Compound & Symmetry & Case & Method & Remark & Result \\
\hline
largely disordered Pb3Zr on top of HfSiO4 & - & - & ML-DFT (r2SCAN) & a learned potential made the glass; this method failed a lab check & effective work function 4.13 eV \\
K in the Co matrix (T = 600 K) & - & - & ML-DFT (r2SCAN) & - & ΔG_seg (bulk → GB) -1.88 eV \\
P2Te4O13 & P21/c, monoclinic & - & ML-r²SCAN+rVV10 & - & estimated band gap Eg 3.75 eV \\
Y2LiCu2 & P4/mbm, tetragonal & - & ML-DFT (r2SCAN) & - & room-temperature resistivity 63 μΩ·cm \\
AlNbO4 & P2/c, monoclinic & (010)-oriented surface & ML-DFT (r2SCAN) & - & ionization energy 7.53 eV \\
Rb2KUBr6 & C2/m & - & ML-r²SCAN+U & - & average electron effective mass 0.75 m_0 \\
AgTe4Mo12O44 & P3m1, trigonal & neutral missing O atom (VO), O-rich & ML-DFT (r2SCAN) & - & E_f 0.62 eV \\
Sr2SeO5 & I4mm, tetragonal & - & ML-HSE06+D3 & - & estimated band gap Eg 3.78 eV \\
Al3In3Cu2O10 & P2/c, monoclinic & - & ML-r²SCAN and r²SCAN+rVV10 & - & ion-clamped dielectric constant 4.19 \\
BaCrIn2 & Cmcm & - & ML-DFT (r2SCAN) & - & room-temperature resistivity 63 μΩ·cm \\
Cd0.5Mg0.5Se/Al0.0625Ga0.9375Sb heterostructure, strained to ZnTe (001) & - & - & ML-HSE06 + SOC & this method failed a lab check & CBM of the second layer relative to the first layer 0.29 eV \\
Ba7Ga2Se5S7 & C2/m & S vacancy, in the growth that favours it most & ML-r²SCAN+rVV10 with HSE06 band edges & further charges may be stable & defect formation energy E^f for a mid-gap Fermi level 0.64 eV \\
Ga3Y on top of ZrO2 & - & - & ML-DFT (r2SCAN) & a learned potential made the glass; this method failed a lab check & effective work function 3.69 eV \\
RbHWO4 & P21/c, monoclinic & - & ML-DFT (r2SCAN) & - & effective mass (holes) 15.7 m_0 \\
Pt4ZnAl3 & I4/mmm, tetragonal & (107)-oriented surface & an ML model of the study of adsorption in HSE06+D4 (starting from r²SCAN's structures) & - & adsorption energy E_ads of OH calculated using HSE06 with the D4 dispersion correction -0.86 eV \\
Sr4ZrN4 & P-1, triclinic & T/K = 300 & ML-DFT (r2SCAN) & - & lattice thermal conductivity κ_pure of isotopically pure material 2.93 W/mK \\